Surrogate-model predictions for possibly hypothetical materials (not simulated directly):

Q: What does ML-r²SCAN+rVV10, quasi-harmonic to first order give for rhombohedral Sc3PTe2 [R-3m, No. 166]?
A: The mean linear thermal expansion at 300 K by r2SCAN is 11 10⁻⁶/K.

Q: What does ML-r²SCAN, quasi-harmonic to first order give for tetragonal Zn8Ni4La [I4/mmm, No. 139]?
A: The mean linear thermal expansion at 300 K by r2SCAN is 16 10⁻⁶/K.

Q: What does ML-r²SCAN, quasi-harmonic to first order give for monoclinic rubidium niobate [Cm, No. 8]?
A: The mean linear thermal expansion at 300 K by r2SCAN is 13 10⁻⁶/K.

Task: estimate the ML-r²SCAN, quasi-harmonic to first order result for Ti4Tc7CN4 [Pccm].
Answer: mean linear thermal expansion at 300 K by r2SCAN 6 10⁻⁶/K

Task: estimate the ML-r²SCAN, quasi-harmonic to first order result for CeYZrSc2As3 [R-3m].
Answer: mean linear thermal expansion at 300 K by r2SCAN 10 10⁻⁶/K

Task: estimate the ML-r²SCAN, quasi-harmonic to first order result for rhombohedral GaSi2P [R3m, No. 160].
Answer: mean linear thermal expansion at 300 K by r2SCAN 4 10⁻⁶/K

Q: What does ML-r²SCAN, quasi-harmonic to first order give for hexagonal Ga2MnSi [P6_3/mmc, No. 194]?
A: The mean linear thermal expansion at 300 K by r2SCAN is 13 10⁻⁶/K.

Q: What does ML-r2SCAN meta-GGA give for cubic Ag7Mn [Fm-3m, No. 225]?
A: The mean linear thermal expansion at 300 K is 19 ppm/K.